Estimates, from a fitted model

For each compound: ML-estimated bandgap [eV]; ML-estimated formation enthalpy [eV/atom]; ML-estimated volume per atom [Å³]
Cs3Zn0.9Ga0.1H5 3.69 -0.31 23.8
KNdSiS4 3.51 -1.67 25.2
Mg0.61Fe0.39SiN2 2.93 -1.20 10.66
In1.41Ga0.59CuS3.5 1.71 -0.70 21.1
Tl2In12Se19 1.71 -0.62 28.0
Cs4Zn3Bi9Se17 1.02 -0.62 31.2
Al0.6In0.4N 3.23 -0.98 12.16
Sc2Te0.02S2.98 2.04 -2.17 21.1
Fe0.5Co0.5Sb2S4 0.81 -0.37 21.4
Cd4Si2I3 2.21 -0.34 29.9
Ba2NbGaS0.9O5.1 2.78 -2.83 15.04
CdOSSr 2.76 -1.93 20.5
Cs2SiSe3 2.87 -1.22 36.8
Li0.5Sn0.1Ge0.9Pb1.75S4 1.98 -0.60 24.0
Ca3InSb3 0.72 -0.91 30.3
LaORuS2 0.61 -1.83 17.55